Machine-learning estimates, not calculations

Q: What does ML-estimated HSE06 give for the (C_N–Se_N) defect complex in β-silicon nitride [P6_3/m, hexagonal]?
A: The binding energy (positive if they attract) (Fermi level at mid-gap) is 0.78 eV.

Q: What does estimated HSE06 give for Lu on Hf's site next to W on Hf's site in HfO2 [Pca21]?
A: The binding energy (positive if they attract) (Lu_Hf(-1) + W_Hf(0) → Lu_Hf–W_Hf(-1)) is 0.06 eV.

Task: estimate the ML-predicted HSE06 result for a vacancy of Ge next to interstitial K in zinc-blende SiGe [F-43m] (an ordered alloy).
Answer: binding energy (positive if they attract) (v_Ge(0) + K_i(+1) → v_Ge–K_i(+1)) 0.75 eV

Q: What does ML-estimated HSE06 give for the (Cd_Zr–Zn_Zr) defect complex in monoclinic zirconia [P2_1/c, monoclinic]?
A: The binding energy (positive if they attract) (Cd_Zr(0) + Zn_Zr(0) → Cd_Zr–Zn_Zr(0)) is 1.05 eV.

Q: What does estimated HSE06 give for the (Cu_i–Ni_i) defect complex in diamond-cubic germanium?
A: The binding energy (positive if they attract) (Fermi level at mid-gap) is 0.11 eV.

Task: estimate the ML-predicted HSE06 result for the (Mn_Ga–Y_Ga) defect complex in zinc-blende gallium arsenide.
Answer: binding energy (positive if they attract) (Mn_Ga(+1) + Y_Ga(0) → Mn_Ga–Y_Ga(+1)) 0.12 eV

Task: estimate the ML-predicted HSE06 result for the (Zr_Al–Cr_i) defect complex in wurtzite aluminum nitride.
Answer: binding energy (positive if they attract) (Zr_Al(-1) + Cr_i(0) → Zr_Al–Cr_i(-1)) 1.5 eV

Task: estimate the estimated HSE06 result for the (Se_C–N_i) defect complex in 4H-silicon carbide.
Answer: binding energy (positive if they attract) (Se_C(+2) + N_i(0) → Se_C–N_i(+2)) -0.73 eV

Q: What does ML-HSE06 give for the (Mg_Ga–H_i) defect complex in wurtzite gallium nitride?
A: The binding energy (positive if they attract) (Mg_Ga(-1) + H_i(+1) → Mg_Ga–H_i(0)) is 1.12 eV.

Task: estimate the estimated HSE06 result for the (Fe_Hf–Ti_Hf) defect complex in ordered Hf0.5Zr0.5O2 [Pc, monoclinic] (atomically ordered alloy).
Answer: binding energy (positive if they attract) (Fe_Hf(+1) + Ti_Hf(+2) → Fe_Hf–Ti_Hf(+3)) -0.04 eV

Task: estimate the ML-estimated HSE06 result for Ca on W's site next to Nb on W's site in 2H-WSe2 [P63/mmc].
Answer: binding energy (positive if they attract) (Ca_W(-1) + Nb_W(-1) → Ca_W–Nb_W(-2)) -0.25 eV

Task: estimate the ML-predicted HSE06 result for the (Si_O–H_i) defect complex in wurtzite zinc oxide.
Answer: binding energy (positive if they attract) (Si_O(0) + H_i(+1) → Si_O–H_i(+1)) 0.43 eV

Q: What does surrogate HSE06 give for the (As_O–Ti_In) defect complex in IGZO [P2/m, monoclinic] (atomically ordered alloy)?
A: The binding energy (positive if they attract) (As_O(+3) + Ti_In(+1) → As_O–Ti_In(+4)) is -0.56 eV.

Q: What does ML-predicted HSE06 give for the (Al_Si–Zn_Si) defect complex in c-silicon?
A: The binding energy (positive if they attract) (between neutral defects) is 1.17 eV.

Task: estimate the ML-HSE06 result for the (Ca_Ga–F_i) defect complex in beta-gallium oxide [C2/m, monoclinic].
Answer: binding energy (positive if they attract) (Ca_Ga(-1) + F_i(-1) → Ca_Ga–F_i(-2)) 0.27 eV

Task: estimate the ML-estimated HSE06 result for the (N_O–O_i) defect complex in alpha-quartz silica [P3_221, trigonal].
Answer: binding energy (positive if they attract) (Fermi level at mid-gap) 1.98 eV

Q: What does ML-estimated HSE06 give for the (Cd_Zn–Li_i) defect complex in cubic zinc selenide?
A: The binding energy (positive if they attract) (Fermi level at the valence band's top) is 0.11 eV.

Q: What does ML-predicted HSE06 give for the (F_O–S_O) defect complex in α-alumina [R-3c, rhombohedral]?
A: The binding energy (positive if they attract) (F_O(+1) + S_O(+4) → F_O–S_O(+5)) is -0.99 eV.

Task: estimate the ML-predicted HSE06 result for the (P_As–F_i) defect complex in CuAu-I ordered In0.5Ga0.5As (atomically ordered alloy).
Answer: binding energy (positive if they attract) (P_As(0) + F_i(-1) → P_As–F_i(-1)) 0.12 eV

Task: estimate the ML-estimated HSE06 result for the (N_O–Sn_Mg) defect complex in magnesium oxide [Fm-3m, cubic].
Answer: binding energy (positive if they attract) (N_O(-1) + Sn_Mg(0) → N_O–Sn_Mg(-1)) 0.57 eV

Q: What does ML-HSE06 give for the (Mg_Ti–P_O) defect complex in anatase titanium dioxide [I4_1/amd, tetragonal]?
A: The binding energy (positive if they attract) (Fermi level at the host's own trapped hole's level) is 0.65 eV.

Task: estimate the ML-estimated HSE06 result for the (La_In–Mo_In) defect complex in bixbyite indium oxide.
Answer: binding energy (positive if they attract) (La_In(0) + Mo_In(+1) → La_In–Mo_In(+1)) 0.15 eV

Task: estimate the ML-estimated HSE06 result for the (N_C–F_i) defect complex in cubic diamond (carbon).
Answer: binding energy (positive if they attract) (between neutral defects) 5.68 eV

Q: What does ML-predicted HSE06 give for the (Hf_Sc–Be_i) defect complex in bixbyite scandium oxide?
A: The binding energy (positive if they attract) (between neutral defects) is 0.51 eV.

Task: estimate the ML-predicted HSE06 result for the (Be_i–H_i) defect complex in cubic yttrium oxide [Ia-3, cubic].
Answer: binding energy (positive if they attract) (between neutral defects) 2.64 eV